Ca5TiSi3Cl2O9F6 (space group No. 2); ML-r²SCAN + SOC; spin-splitting coefficient αCB: 0.000 eV Å
CsHgCl3 (space group No. 152); ML-r²SCAN + SOC; spin-splitting coefficient αCB: 0.063 eV Å
Hg2Pt3O8 (space group No. 166); ML-r²SCAN + SOC; spin-splitting coefficient αCB: 0.000 eV Å
LiTl2InF6 (space group No. 225); ML-r²SCAN + SOC; spin-splitting coefficient αCB: 0.000 eV Å
K3Y2ScSe6 (space group No. 12); ML-r²SCAN + SOC; spin-splitting coefficient αCB: 0.000 eV Å
Co5Te2O8F2 (space group No. 14); ML-r²SCAN + SOC; spin-splitting coefficient αCB: 0.000 eV Å
C14H16O5 (space group No. 2); ML-r²SCAN + SOC; spin-splitting coefficient αCB: 0.000 eV Å
Ba2Sr7F18 (space group No. 2); ML-r²SCAN + SOC; spin-splitting coefficient αCB: 0.000 eV Å
K2CuVSe4 (space group No. 70); ML-r²SCAN + SOC; spin-splitting coefficient αCB: 0.000 eV Å
K2NaInBr4 (space group No. 10); ML-r²SCAN + SOC; spin-splitting coefficient αCB: 0.000 eV Å
SrPtTeO6 (space group P-31c); ML-r²SCAN + SOC; spin-splitting coefficient αCB: 0.000 eV Å
SrZnOTe (space group No. 122); ML-r²SCAN + SOC; spin-splitting coefficient αCB: 0.173 eV Å